Calculated results with some random noise added

compound  symmetry  system  theory  remark  result
4H-SiC  -  vacancy-F pair (V(Si)–F(i))  approximate HSE06 hybrid DFT  v_Si–F_i(+1) can rearrange into a lower defect; v_Si–F_i can rearrange into a lower defect  (+1/0) charge transition level above the VBM 0.33 eV
orthorhombic HfO2  Pca21  Mg-N pair (Mg(Hf)–N(O))  approximate HSE06 hybrid DFT  the host may rearrange around Mg_Hf–N_O(0); the host may rearrange around Mg_Hf(0)  binding energy Eb (energy released on pairing) for neutral pair from neutral constituents 2.75 eV
alpha-Al2O3  R-3c  Ga-vacancy pair (Ga(Al)–V(Al))  approximate HSE06 hybrid DFT  Ga_Al–v_Al can rearrange into a lower defect; v_Al can rearrange into a lower defect  binding energy Eb (energy released on pairing) for (Ga(Al)–V(Al))× from Ga(Al)× + V(Al)× -0.28 eV
Si  -  vacancy-assisted diffusion of substitutional As on Si sites, q=0, unpaired electrons: 1  approximate r2SCAN meta-GGA  -  barrier to long-range migration in three dimensions 1.33 eV
monoclinic ZrO2  P21/c  Al on Zr's site next to interstitial H  approximate HSE06 hybrid DFT  -  (+1/0) charge transition level above the VBM -0.03 eV
tetragonal SnO  -  Ga-vacancy pair (Ga(Sn)–V(O))  approximate HSE06 hybrid DFT  -  binding energy Eb (energy released on pairing) for (Ga(Sn)–V(O))′ from Ga(Sn)′ + V(O)× 0.05 eV
zinc-blende InP  F-43m  Cd on In's site next to Cd on In's site  approximate HSE06 hybrid DFT  the host may rearrange around Cd_In–Cd_In(0)  binding energy Eb (energy released on pairing) for neutral pair from neutral constituents 0.28 eV
monoclinic Ga2O3  -  C-vacancy pair (C(O)–V(O))  approximate HSE06 hybrid DFT  C_O–v_O(+6) may not be converged; the host may rearrange around C_O–v_O(+6)  binding energy Eb (energy released on pairing) for (C(O)–V(O))•••••• from C(O)•••• + V(O)•• -2.1 eV